Estimated by a model fitted to DFT

crystal	space group	system	method	result
monoclinic ZrO2	P21/c	nearest-neighbour configuration of the Ni interstitial and La at a site normally held by Zr	ML-predicted HSE06	neutral binding energy 2.98 eV
Hf0.5Zr0.5O2 in hafnia's polar orthorhombic form, with Hf and Zr in alternate (001) planes	-	single Ti atom replacing Hf and Ca on the Hf sublattice side by side	ML-HSE06	charge-conserving binding energy for Ca_Hf(-2) + Ti_Hf(-2) → Ca_Hf–Ti_Hf(-4) -0.57 eV
wurtzite GaN	P63mc	Zr occupying one Ga site in the first coordination shell of a single C interstitial	estimated HSE06	binding energy in the neutral charge state 1.5 eV
WSe2	P63/mmc	interstitial Br with charge +1, bulk 2H	estimated HSE06	migration energy 0.98 eV
polar orthorhombic HfO2	-	Lu on Hf's site next to W on Hf's site	estimated HSE06	Fermi-level-dependent binding energy at the host's own trapped hole's level 0.06 eV
bixbyite In2O3	-	In at a site normally held by O adjacent to La occupying one In site	ML-predicted HSE06	energy lowering upon pairing, In_O(0) + La_In(0) → In_O–La_In(0) 0.4 eV
rutile SnO2	-	W interstitial [+2]	ML-r2SCAN	migration barrier 1.38 eV
BeO	-	W(i) with charge +2, wurtzite	ML-r2SCAN	energy barrier for diffusion (excluding formation) 2.11 eV
fluorite CaF2	-	interstitial Se atoms carrying total charge +2	surrogate r2SCAN	activation energy for migration 1.62 eV
4H-SiC	-	Be on Si's site next to Ru on Si's site	ML-predicted HSE06	reaction energy gain for Be_Si(-2) + Ru_Si(0) → Be_Si–Ru_Si(-2) 0.35 eV
YF3	Pnma	diffusing Pd interstitials with charge +1, orthorhombic	surrogate r2SCAN	migration enthalpy 1.32 eV
periclase (MgO)	-	I_O-Cu_i pair	ML-HSE06	binding energy (positive if they attract) (between neutral defects) 2.11 eV
bulk hexagonal BN	-	interstitial Cl next to interstitial Cu	surrogate HSE06	binding energy of the 0 complex 2.09 eV
diamond cubic Si	Fd-3m	interstitial Na atom in the first coordination shell of an extra N atom between lattice sites	ML-estimated HSE06	complex binding energy with E_F at the conduction band's bottom 1.2 eV
quartz-type GeO2	-	Ca substituting for Ge adjacent to interstitial Cr	ML-predicted HSE06	stabilization energy of the pair in Ca_Ge(-1) + Cr_i(+2) → Ca_Ge–Cr_i(+1) 3.01 eV
C	Fd-3m	calcium migration by the vacancy mechanism, diamond-cubic, on C's site, paired with a vacancy of C, charge 0	surrogate r2SCAN	migration barrier 9.54 eV